Estimated by a model fitted to DFT

When cubic Cr3Si(110) covered by tetragonal FeNi(001) is calculated with ML-r²SCAN+rVV10, the interfacial work of separation is 6.09 J/m^2. We ran ML-r²SCAN+rVV10 on monoclinic TiS3(001) covered by tetragonal Ba3In2O6(001) and found that its interfacial work of separation is 0.38 J/m^2. We ran ML-r²SCAN+rVV10 on P212121 BaGeO3(001) on P21/c ZrO2(110) and found that its interfacial work of separation is 1.27 J/m^2. We ran ML-r²SCAN+rVV10 on rhombohedral Ni3S2(21-31) covered by cubic Cu(110) and found that its interfacial work of separation is 1.68 J/m^2.